Surrogate-model predictions

Q: What does surrogate r2SCAN+rVV10 give for Au(001) on Zr-ended SrZrO3(101) (orthorhombic perovskite structure) (remark: this method failed a lab check: a work of adhesion's change between two substrates)?
A: The ideal work of separation is 1.1 J/m².

Task: estimate the surrogate r2SCAN+rVV10 result for bismuth oxyiodide (001) (P4/nmm) covered by bismuth oxyselenide (112) (I4/mmm).
Answer: ideal work of separation 0.3 J/m²

Q: What does surrogate r2SCAN+rVV10 give for YCo5(10-10) (P6/mmm) covered by CuAl(10-1) (C2/m)?
A: The ideal work of separation is 4.6 J/m².

Task: estimate the surrogate r2SCAN+rVV10 result for Y3TaO7(100) (C2221) covered by SrCeN2(10-14) (R-3m).
Answer: ideal work of separation 1.4 J/m²

Q: What does surrogate r2SCAN+rVV10 give for bismuth oxybromide (001) (P4/nmm) covered by hafnium dihydride (101) (I4/mmm) (remark: this method failed a lab check: work of separation)?
A: The ideal work of separation is 0.5 J/m².

Task: estimate the surrogate r2SCAN+rVV10 result for P4/mmm CoPt(100) on P63/mmc K3As(10-10) (remark: this method failed a lab check: work of separation).
Answer: ideal work of separation 1.5 J/m²

Task: estimate the surrogate r2SCAN+rVV10 result for platinum(110) (Fm-3m) covered by LaRh(111) (Cmcm).
Answer: ideal work of separation 4.2 J/m²

Task: estimate the surrogate r2SCAN+rVV10 result for P6/mmm MgB2(10-11) on R-3m LiCoO2(0001) (remark: this method failed a lab check: work of separation).
Answer: ideal work of separation 0.7 J/m²

Task: estimate the surrogate r2SCAN+rVV10 result for Ba2ZnSb2(010) (Ibam) covered by rhodium(111) (Fm-3m) (remark: this method failed a lab check: work of separation).
Answer: ideal work of separation 1.9 J/m²

Q: What does surrogate r2SCAN+rVV10 give for ruthenium ditelluride (100) (Pa-3) covered by titanium nitride (100) (Fm-3m) (remark: this method failed a lab check: work of separation)?
A: The ideal work of separation is 0.8 J/m².

Task: estimate the surrogate r2SCAN+rVV10 result for pentamolybdenum trisilicide (110) (I4/mcm) covered by Ni3Ge(110) (Pm-3m).
Answer: ideal work of separation 5.3 J/m²

Q: What does surrogate r2SCAN+rVV10 give for Pbcn Mo2C(101) on Fm-3m Mg2Si(110) (remark: this method failed a lab check: work of separation)?
A: The ideal work of separation is 2.6 J/m².